Surrogate-model predictions

[ML-predicted hybrid DFT (HSE06)] m-HfO2, Sc_Hf-Fe_i pair (remark: shallow levels aren't counted): transition level above valence band (+3/+2) = 1.08 eV